lithium orthotantalate [Pmn2_1, #31], (110) facet
functional: ML-r²SCAN
surface energy σ: 0.52 J/m^2